crystal; symmetry; system; functional; remark; result
NbNi2Al5; I4/mmm; -; ML-DFT (r2SCAN); -; ΔHf -0.54 eV atom⁻¹
AuScU2O8; P2/c, No. 13; (111) surface; ML-DFT (r2SCAN); -; surface energy γ 0.63 J/m²
ScPtIn5; P4/mmm, No. 123; (103) surface; an ML model of the study of adsorption in HSE06 (starting from r²SCAN's structures); -; HSE06 adsorption energy of O -0.80 eV
AlGa8Ru5Pt3; P-3m1, No. 164; (0001) surface; ML-DFT (r2SCAN); -; electron work function 4.93 eV
Ge(100) [Fd-3m] covered by In2O3(100) [Ia-3]; -; -; ML-r²SCAN+rVV10 with HSE06 band edges; -; valence band discontinuity ΔEv (positive if higher in In2O3) -3.00 eV
CsTbZnSe3; Cmcm, No. 63; -; ML-r²SCAN and r²SCAN+rVV10; -; static dielectric constant κ 10.6
BaLaAl; Pbcm; -; ML-DFT (r2SCAN); -; ΔHf -0.22 eV atom⁻¹
PtSi3P2; P1, No. 1; mercury substituting for phosphorus (Hg_P), defect formation energy minimized over growth conditions; ML-r²SCAN with HSE06 band edges; further charges may be stable; formation energy with the Fermi level at midgap 2.31 eV